# Output of a DFT surrogate for possibly hypothetical materials

Calculations on an YTe/β-Ga2O3(001) Schottky junction with ML-DFT (r2SCAN) yield a specific interfacial energy of -3.08 J/m².
Calculations on a LaNi3/c-BN(001) Schottky junction with ML-DFT (r2SCAN) yield a specific interfacial energy of 3.04 J/m².
Calculations on a TaSi2/ZnO(0001) Schottky junction with ML-DFT (r2SCAN) yield a specific interfacial energy of -0.24 J/m².
Calculations on a MgAg/AlN(000-1) Schottky junction with ML-DFT (r2SCAN) yield a specific interfacial energy of 1.72 J/m².
Calculations on a Pb/ZnS(001) Schottky junction with ML-DFT (r2SCAN) yield a specific interfacial energy of 0.48 J/m².
Calculations on MgAu on AlP(001) with ML-DFT (r2SCAN) yield a specific interfacial energy of 0.85 J/m².
With ML-DFT (r2SCAN), we obtain for TiB2 on Ge(110) a specific interfacial energy of 2.10 J/m².
Calculations on a TiAl/AlGaSb2(110) Schottky junction with ML-DFT (r2SCAN) yield a specific interfacial energy of 0.84 J/m².
With ML-DFT (r2SCAN), we obtain for ScCu on Si(111) a specific interfacial energy of -0.55 J/m².
With ML-DFT (r2SCAN), we obtain for NbC on Si(001) a specific interfacial energy of 1.05 J/m².
Calculations on a ZrCu5/AlN(10-10) Schottky junction with ML-DFT (r2SCAN) yield a specific interfacial energy of 1.59 J/m².
Calculations on TaPt2 on CdSe(0001) with ML-DFT (r2SCAN) yield a specific interfacial energy of 1.22 J/m².
With ML-DFT (r2SCAN), we obtain for a La2Ni3/InGaP2(110) Schottky junction a specific interfacial energy of -2.10 J/m².
Calculations on a Pt2Si/4H-SiC(000-1) Schottky junction with ML-DFT (r2SCAN) yield a specific interfacial energy of 1.35 J/m².
With ML-DFT (r2SCAN), we obtain for PdCoO2 on CdS(0001) a specific interfacial energy of -1.06 J/m².
Calculations on HfB2 on Ge(110) with ML-DFT (r2SCAN) yield a specific interfacial energy of 1.88 J/m².
With ML-DFT (r2SCAN), we obtain for a Pt2Ge/GaSb(110) Schottky junction a specific interfacial energy of 0.09 J/m².
Calculations on a TiIr3/3C-SiC(001) Schottky junction with ML-DFT (r2SCAN) yield a specific interfacial energy of 1.72 J/m².
With ML-DFT (r2SCAN), we obtain for a Ni2Ga3/InP(001) Schottky junction a specific interfacial energy of 0.97 J/m².
Calculations on a PdCoO2/GaN(000-1) Schottky junction with ML-DFT (r2SCAN) yield a specific interfacial energy of -1.70 J/m².
Calculations on a CaSi/Cd2SeTe(001) Schottky junction with ML-DFT (r2SCAN) yield a specific interfacial energy of -1.36 J/m².
Calculations on an Y2In/GaP(110) Schottky junction with ML-DFT (r2SCAN) yield a specific interfacial energy of -1.40 J/m².
With ML-DFT (r2SCAN), we obtain for an YSi/Ge(001) Schottky junction a specific interfacial energy of 0.02 J/m².
With ML-DFT (r2SCAN), we obtain for an YGa6/GaN(10-10) Schottky junction a specific interfacial energy of 0.81 J/m².